Estimates, from a fitted model

Columns: ML-estimated band gap [eV]; ML-estimated Debye temperature [K]; ML-estimated high-frequency relative permittivity; ML-estimated thermal conductivity [W/mK]; ML-estimated melting point [K]
KB3TiO7 is 3.66 510 3.03 3.4 1260
Al0.43Ga0.57P is 2.36 460 8.3 29 1824
Li1.2Na0.8O is 5.50 700 2.62 8 1362
Y3GaCuSe7 is 1.78 250 7.1 1.0 1450
Nb11(MnO6)5 is 2.30 460 5.3 2.6 1751
K0.5Cs0.5ReO4 is 4.49 180 2.82 1.5 865
Cr1.88Sb0.12S3 is 0.97 390 11.6 2.8 1546
Ag3As0.94Sb0.06Se3 is 1.84 120 8.9 0.26 712